{"compound": "LaMgCu2", "space_group": "P63/mmc", "system": "(10-10) surface", "method": "ML-DFT (r2SCAN)", "E_vac − EF [eV]": 3.25}
{"compound": "LuMgPd(10-10) surface", "space_group": "P-62m", "method": "ML-DFT (r2SCAN)", "E_vac − EF [eV]": 3.30}
{"compound": "Ac2Ir3Sn5(102) surface", "space_group": "Pnma", "method": "ML-DFT (r2SCAN)", "E_vac − EF [eV]": 3.65}
{"compound": "Sc3TaN4(100) surface", "space_group": "C2/m", "method": "ML-DFT (r2SCAN)", "E_vac − EF [eV]": 2.00}
{"compound": "Ga4Ge3(111) surface", "space_group": "C2/m", "method": "ML-r2SCAN+rVV10", "E_vac − EF [eV]": 4.46}
{"compound": "Hf6Zr6AlGaP6", "space_group": "R3", "system": "(01-12) surface", "method": "ML-DFT (PBEsol)", "E_vac − EF [eV]": 3.84}
{"compound": "LiGaSi", "space_group": "P63mc", "system": "(10-10) surface", "method": "ML-DFT (r2SCAN)", "E_vac − EF [eV]": 3.02}
{"compound": "YNbN2(102) surface", "space_group": "Pnma", "method": "ML-DFT (PBEsol)", "E_vac − EF [eV]": 2.71}
{"compound": "Ti3Nb3GeSi2", "space_group": "P-62m", "system": "(30-31) surface", "method": "ML-DFT (r2SCAN)", "E_vac − EF [eV]": 4.03}
{"compound": "HfW4C5", "space_group": "P63/mmc", "system": "(10-11) surface", "method": "ML-DFT (r2SCAN)", "E_vac − EF [eV]": 4.56}
{"compound": "ordered ZrSn0.25Si0.75(10-10) surface", "space_group": "P63/mmc", "method": "ML-r2SCAN+rVV10", "E_vac − EF [eV]": 4.07}
{"compound": "Cs3Ta6Sn2Sb4(110) surface", "space_group": "C2/m", "method": "ML-r2SCAN+rVV10", "E_vac − EF [eV]": 2.81}
{"compound": "Zr3TaSi2", "space_group": "Fmm2", "system": "(110) surface", "method": "ML-DFT (r2SCAN)", "E_vac − EF [eV]": 3.51}
{"compound": "Pd6Zn2Si(10-11) surface", "space_group": "P-62m", "method": "ML-DFT (PBEsol)", "E_vac − EF [eV]": 4.68}
{"compound": "VN2(010) surface", "space_group": "Cmmm", "method": "ML-DFT (r2SCAN)", "E_vac − EF [eV]": 4.57}
{"compound": "FrHf3S6(001) surface", "space_group": "I41/amd", "method": "ML-r2SCAN+rVV10", "E_vac − EF [eV]": 2.36}